# Surrogate-model predictions for known or invented materials (not first-principles results)

With ML-HSE06, we obtain for a C-for-As substitution (CAs) in Al2As4Ca3 [C2/c, no. 15] (remark: further charges may be stable) a transition level above valence band (0/-1) of 0.00 eV. Calculations on Fe(110) on HfO2(001) (baddeleyite structure) with ML-r2SCAN+rVV10 (remark: this method failed a lab check) yield a work of separation of 1.93 J/m². Calculations on La8O24ReTi5 [R-3, no. 148] with ML-r2SCAN+U yield an estimated band gap of 1.24 eV. With ML-r2SCAN+rVV10, we obtain for amorphous Ga28In24Sb16P32 (remark: a learned potential made the glass) a Young's modulus of 60 GPa.